LaS(100) contact to Bi2Se3O10(110) | ML-r2SCAN+rVV10 with HSE06 band edges (remark: this method failed a lab check) | electron barrier 0.6 eV
Pm-3m TmIn3(110) on P42/mnm MgTa2O6(100) | ML-r2SCAN+rVV10 with HSE06 band edges (remark: this method failed a lab check; 4f levels left out) | electron barrier 0.3 eV
P63/mmc Co(0001) on F-43m ScPtSb(110) | ML-r2SCAN+rVV10 with HSE06 band edges (remark: this method failed a lab check) | electron barrier 0.7 eV
Pt2Si(112) contact to ilmenite-type CaSnO3(0001) | ML-r2SCAN+rVV10 with HSE06 band edges (remark: this method failed a lab check) | electron barrier 2.8 eV
Pt3Si(10-1) contact to GdGaO3(001) | ML-r2SCAN+rVV10 with HSE06 band edges (remark: this method failed a lab check; 4f levels left out) | electron barrier 2.8 eV
NbSe3(001) contact to ScN(100) | ML-r2SCAN+rVV10 with HSE06 band edges (remark: this method failed a lab check) | electron barrier 0.5 eV
Ni(111) contact to BaMg2As2(10-11), lattice match 2 | ML-r2SCAN+rVV10 with HSE06 band edges (remark: this method failed a lab check) | electron barrier 0.3 eV
HfRu(110) contact to Na2S(110), lattice match 3 | ML-r2SCAN+rVV10 with HSE06 band edges (remark: this method failed a lab check) | electron barrier 0.1 eV
TiB2(0001) contact to Y2SiO5(11-1), lattice match 2 | ML-r2SCAN+rVV10 with HSE06 band edges (remark: this method failed a lab check) | electron barrier 1.6 eV
Fd-3m SrPd2(110) on Cmce Ba5Sb4(100) | ML-r2SCAN+rVV10 with HSE06 band edges (remark: this method failed a lab check) | electron barrier 0.3 eV
CoAl(110) contact to hexagonal CuI(0001)A | ML-r2SCAN+rVV10 with HSE06 band edges (remark: this method failed a lab check) | electron barrier 1.9 eV
ErMg(110) contact to ScCl3(0001) | ML-r2SCAN+rVV10 with HSE06 band edges (remark: this method failed a lab check; 4f levels left out) | electron barrier 0.7 eV
Mo5Si3(110) contact to TiO2(101) (I41/amd) | ML-r2SCAN+rVV10 with HSE06 band edges (remark: this method failed a lab check) | electron barrier 0.1 eV
Co2Si(100) contact to Pr2O2Te(101), lattice match 2 | ML-r2SCAN+rVV10 with HSE06 band edges (remark: this method failed a lab check; 4f levels left out) | electron barrier 1.1 eV
TaO2(100) contact to ZnPtF6(12-32), lattice match 2 | ML-r2SCAN+rVV10 with HSE06 band edges (remark: this method failed a lab check) | electron barrier 1.0 eV
Fm-3m Au(111) on P6322 CaTa4O11(10-12) | ML-r2SCAN+rVV10 with HSE06 band edges (remark: this method failed a lab check) | electron barrier 2.2 eV
PdCoO2(01-15) contact to SrZrN2(10-14) | ML-r2SCAN+rVV10 with HSE06 band edges (remark: this method failed a lab check) | electron barrier 0.2 eV
Rh(111) contact to CaMg2As2(0001) | ML-r2SCAN+rVV10 with HSE06 band edges (remark: this method failed a lab check) | electron barrier 0.7 eV
In(101) contact to c-BN(111)B | ML-r2SCAN+rVV10 with HSE06 band edges (remark: this method failed a lab check) | electron barrier 3.9 eV
Mo2C(010) contact to KSmS2(10-14) | ML-r2SCAN+rVV10 with HSE06 band edges (remark: this method failed a lab check; 4f levels left out) | electron barrier 0.6 eV
Immm Ti3B4(001) on F-43m GaP(110) | ML-r2SCAN+rVV10 with HSE06 band edges (remark: this method failed a lab check) | electron barrier 1.3 eV
TiSi2(111) (Fddd) contact to Sb2S3(100) | ML-r2SCAN+rVV10 with HSE06 band edges (remark: this method failed a lab check) | electron barrier 0.5 eV
TaN(10-10) (P-62m) contact to rhombohedral MoS2(0001) | ML-r2SCAN+rVV10 with HSE06 band edges (remark: this method failed a lab check) | electron barrier 0.5 eV
Zr5Si3(10-10) contact to cubic CdS(110) | ML-r2SCAN+rVV10 with HSE06 band edges (remark: this method failed a lab check) | electron barrier 0.0 eV